{"compound": "Os₂Si₂TeSe", "space_group": "P2₁, no. 4", "system": "neutral point defect V_Si, at the Si-rich extreme", "method": "ML-r²SCAN", "formation energy [eV]": 3.60}
{"compound": "Bi₇O₆F₉", "space_group": "Aem2, no. 39", "system": "neutral point defect V_F, at the F-rich extreme", "method": "ML-r²SCAN", "formation energy [eV]": 4.49}
{"compound": "ScCoAs", "space_group": "P6̄2m, no. 189", "system": "neutral point defect V_Sc, at the Sc-rich extreme", "method": "ML-r²SCAN", "formation energy [eV]": 2.95}
{"compound": "SrAgSF", "space_group": "P4/nmm, no. 129", "system": "neutral point defect V_Sr, at the Sr-rich extreme", "method": "ML-r²SCAN", "formation energy [eV]": 7.34}
{"compound": "Ag₄Mg₈ZnAl₃Cr₁₆", "space_group": "Pm, no. 6", "system": "neutral point defect V_Mg, at the Mg-rich extreme", "method": "ML-r²SCAN", "formation energy [eV]": 1.18}
{"compound": "FeTeS", "space_group": "Pbca, no. 61", "system": "neutral point defect V_Te, at the Te-rich extreme", "method": "ML-r²SCAN+rVV10", "formation energy [eV]": 1.95}
{"compound": "BaZnSn₃", "space_group": "I4mm, no. 107", "system": "neutral point defect V_Sn, at the Sn-rich extreme", "method": "ML-r²SCAN", "formation energy [eV]": 0.33}
{"compound": "GeO₂ (germanium dioxide)", "space_group": "P3₁21, no. 152", "system": "neutral point defect V_O, at the O-rich extreme", "method": "ML-r²SCAN", "formation energy [eV]": 3.45}
{"compound": "TlLiZn₂Se₄", "space_group": "I4̄2m, no. 121", "system": "neutral point defect V_Tl, at the Tl-rich extreme", "method": "ML-r²SCAN", "formation energy [eV]": 3.45}
{"compound": "Sc₂GaC", "space_group": "C2/c, no. 15", "system": "neutral point defect V_Ga, at the Ga-rich extreme", "method": "ML-r²SCAN", "formation energy [eV]": 1.65}
{"compound": "BaSrMgCuIr", "space_group": "Cmcm", "system": "neutral Mg vacancy, Mg-rich", "method": "ML-r²SCAN", "formation energy [eV]": 1.52}
{"compound": "RaBe4SnO7", "space_group": "P63mc", "system": "neutral O vacancy, O-rich", "method": "ML-r²SCAN+rVV10", "formation energy [eV]": 5.76}